Surrogate-model predictions

crystal, space group, system, functional, remark, result
HfO2, Pca21, first-neighbour pair formed by an interstitial Mn atom and a single Mg atom replacing Hf, ML-HSE06, -, charge-neutral pair binding energy 5.87 eV
wurtzite GaN, P63mc, Li on Ga's site next to Na on Ga's site, surrogate HSE06, shallow levels aren't counted, -1/-2 level relative to the VBM 1.58 eV
"Hf0.5Zr0.5O2 in hafnia's polar orthorhombic form, with Hf and Zr in alternate (001) planes", -, single Fe atom replacing Hf and interstitial O on neighbouring sites, estimated HSE06, shallow levels aren't counted, transition level above valence band (+3/+2) 0.39 eV
C, Fd-3m, first-neighbour pair formed by the Mn-on-C substitution and Mg at a site normally held by C, estimated HSE06, -, binding energy at E_F = the conduction band's bottom 1.59 eV
4H-SiC, -, Ru at a C site paired with a K_i interstitial, estimated HSE06, shallow levels aren't counted, +1/0 charge-state transition energy above the VBM 2.17 eV
germanium, -, Bi on Ge's site next to interstitial N, surrogate HSE06, -, binding energy (positive if they attract) (between neutral defects) 0.95 eV
B4 ZnO, -, zirconium at a zinc site beside lithium on the zinc site, surrogate HSE06, -, stabilization energy of the pair in Li_Zn(-1) + Zr_Zn(+2) → Li_Zn–Zr_Zn(+1) 1.11 eV
θ-Al2O3, -, vacancy of O next to interstitial C, surrogate HSE06, shallow levels aren't counted, E(+4/+3) − E_VBM 0.62 eV